Estimates, from a fitted model

Columns: ML-estimated highest zone-centre phonon frequency [cm-1]; ML-estimated bulk modulus [gigapascals]; ML-estimated Young's modulus [gigapascals]; ML-estimated ΔH_f [eV/atom]
CsAlH4 = 1809 9.1 13.8 -0.31
CuTe$_{0.9}$S$_{0.1}$ = 274 39.8 42.9 -0.13
Tc$_{0.9}$S$_{0.1}$O$_2$ = 890 159 169 -1.6
strontium yttrium titanium sulfide (SrY$_2$Ti$_3$S$_{10}$) = 404 69 87 -1.8
BRu$_3$Se$_9$Tl$_3$ = 589 35.1 39.2 -0.38
vanadium silver oxide (V$_3$Ag$_2$O$_8$) = 922 74 69 -1.9
magnesium indium oxide (MgInO$_3$) = 637 160 197 -2.3
barium cobalt tungsten oxide (Ba$_4$Co$_3$W$_2$O$_{13}$) = 800 136 154 -2.5
AsCrS$_4$ = 468 25.5 48.2 -0.43
Ba$_9$Ca$_5$MnO$_{33}$Si$_9$ (P-6, no. 174) = 1006 96 109 -3.3
ClF$_5$Pb$_2$Sr = 384 51 56 -2.8
Cd$_2$Ge$_2$S = 293 53 62 -0.24
NiO$_6$PbS$_2$ = 1070 53 69 -1.4
Na4HIO6 = 1392 46.2 62 -1.4
BLuSn = 570 104 157 -0.59
tin cobalt oxide (Sn$_{0.8}$Co$_{0.2}$O$_2$) = 787 203 236 -1.8